zircon TbVO$_{4}$(110)/rhombohedral CaSnF$_{6}$(01$\bar{1}$2) heterojunction | ML-r2SCAN+rVV10 with HSE06 band edges (remark: 4f levels left out) | barrier height for holes going from the film to the substrate 2.58 eV
orthorhombic PbBi$_{2}$S$_{4}$(001)/cubic PbS(100) heterojunction, fit 2 | ML-r2SCAN+rVV10 with HSE06 band edges | barrier height for holes going from the film to the substrate -1.24 eV
Fm-3m K2SiF6(110) on Pnnm OsSb2(110) | ML-r2SCAN+rVV10 with HSE06 band edges | barrier height for holes going from the film to the substrate -5.55 eV
P63mc CdSe(10-10) on Pnma MoO3(100) | ML-r2SCAN+rVV10 with HSE06 band edges | barrier height for holes going from the film to the substrate 2.70 eV
Fm-3m LiI(110) on Fd-3m Si(111), fit 2 | ML-r2SCAN+rVV10 with HSE06 band edges | barrier height for holes going from the film to the substrate -2.26 eV
antifluorite Be$_{2}$C(111)/orthorhombic BiInO$_{3}$(110) heterojunction | ML-r2SCAN+rVV10 with HSE06 band edges | barrier height for holes going from the film to the substrate 2.52 eV
B1 MgO(100)/trigonal HfS$_{2}$(0001) heterojunction | ML-r2SCAN+rVV10 with HSE06 band edges | barrier height for holes going from the film to the substrate 0.26 eV
Pbcn CaNb2O6(100) on Pnma BaCl2(001) | ML-r2SCAN+rVV10 with HSE06 band edges | barrier height for holes going from the film to the substrate 0.05 eV
cubic antiperovskite Na$_{3}$OCl(100)/cubic LaN(100) heterojunction | ML-r2SCAN+rVV10 with HSE06 band edges | barrier height for holes going from the film to the substrate -2.49 eV
cubic BaF$_{2}$(111)/cubic Y$_{3}$Al$_{5}$O$_{12}$(110) heterojunction | ML-r2SCAN+rVV10 with HSE06 band edges | barrier height for holes going from the film to the substrate -2.51 eV
P42/mnm ZnSb2O6(100) on Pa-3 MgSe2(100) | ML-r2SCAN+rVV10 with HSE06 band edges | barrier height for holes going from the film to the substrate -2.44 eV
I-42m Cu2CdSiTe4(110) on P21/c Ba3As14(010) | ML-r2SCAN+rVV10 with HSE06 band edges | barrier height for holes going from the film to the substrate 0.52 eV
rhombohedral NaYS$_{2}$(10$\bar{1}$4)/tetragonal SrS$_{2}$(001) heterojunction | ML-r2SCAN+rVV10 with HSE06 band edges | barrier height for holes going from the film to the substrate 0.20 eV
Fm-3m NaF(100) on Cmcm YBO3(100) | ML-r2SCAN+rVV10 with HSE06 band edges | barrier height for holes going from the film to the substrate -2.49 eV
cubic SnTe(110)/cubic Cu$_{3}$VS$_{4}$(110) heterojunction | ML-r2SCAN+rVV10 with HSE06 band edges | barrier height for holes going from the film to the substrate 0.98 eV
orthorhombic SrHfO$_{3}$(010)/anosovite-type Ta$_{3}$N$_{5}$(001) heterojunction | ML-r2SCAN+rVV10 with HSE06 band edges | barrier height for holes going from the film to the substrate -1.70 eV
rhombohedral NaHF$_{2}$(01$\bar{1}$2)/orthorhombic LaYO$_{3}$(001) heterojunction, fit 2 | ML-r2SCAN+rVV10 with HSE06 band edges | barrier height for holes going from the film to the substrate -4.82 eV
monoclinic HfZrO$_{4}$(001) [ferroelectric hafnia (100)]/tetragonal Bi$_{2}$O$_{2}$Se(112) heterojunction, fit 2 | ML-r2SCAN+rVV10 with HSE06 band edges | barrier height for holes going from the film to the substrate -2.71 eV
half-Heusler YNiSb(110)/orthorhombic ScAlN$_{2}$(010) [wurtzite (10-10)] heterojunction | ML-r2SCAN+rVV10 with HSE06 band edges | barrier height for holes going from the film to the substrate 2.25 eV
trigonal MgO$_{2}$H$_{2}$(0001)/tetragonal BaTiO$_{3}$(100) heterojunction, fit 2 | ML-r2SCAN+rVV10 with HSE06 band edges | barrier height for holes going from the film to the substrate -0.56 eV
P-AuBr(001)/rhombohedral Sb$_{2}$Te$_{3}$(0001) heterojunction | ML-r2SCAN+rVV10 with HSE06 band edges | barrier height for holes going from the film to the substrate -1.00 eV
R-3m KLaTe2(0001) on R-3 CaPdF6(01-12) | ML-r2SCAN+rVV10 with HSE06 band edges | barrier height for holes going from the film to the substrate 3.66 eV
cubic SrCl$_{2}$(110)/TiO$_{2}$(101) (I4$_{1}$/amd) heterojunction | ML-r2SCAN+rVV10 with HSE06 band edges | barrier height for holes going from the film to the substrate 0.39 eV
P-4m2 AlInAs2(100) [zincblende (110)] on Fd-3m Lu2Ti2O7(110) | ML-r2SCAN+rVV10 with HSE06 band edges | barrier height for holes going from the film to the substrate 3.09 eV